ML-r2SCAN+rVV10 with HSE06 band edges gives an In(101)/OsP$_{2}$(101) Schottky contact (remark: this method failed a lab check) a Φ$_{Bn}$ of 0.76 eV. ML-r2SCAN+rVV10 gives Cs$_{2}$Ba$_{2}$SbP (No. 35) an enthalpy of formation of -0.90 eV atom⁻¹. ML-DFT-r2SCAN gives Sr$_{6}$Zn$_{3}$Sn$_{2}$B$_{4}$ (No. 12) an enthalpy of formation of -0.36 eV atom⁻¹. ML-DFT-r2SCAN gives Ba$_{2}$NiGe$_{2}$Au (No. 69) a plasma frequency of 2.89 eV. ML-r2SCAN+rVV10 predicts that the YF$_{3}$(010)–Sb(0001) interface (remark: this method failed a lab check) has an interfacial work of separation of 0.21 J/m². ML-DFT-r2SCAN gives MnCoNi$_{2}$C (No. 155) a G of 72 GPa. ML-r2SCAN+rVV10 predicts that amorphous Si75Fe15Pt10 oxide (remark: a learned potential made the glass) has a modulus of elasticity in tension of 64 GPa. ML-r2SCAN and r2SCAN+rVV10 predicts that Pd$_{2}$TeO$_{6}$ (No. 12) has a static dielectric constant κ of 12.3.